Rough figures, taken from calculations and perturbed at random

With approximate hybrid DFT (HSE06), we obtain for a pair made of C at the O position and Cu at an interstitial site in monoclinic HfO2 [P2_1/c] (remark: C_O–Cu_i(+5) may not be converged; a level of C_O–Cu_i may be missing) a binding energy E_b (positive if bound) for C_O[+4] + Cu_i[+1] -> (C_O-Cu_i)[+5] of -0.18 eV.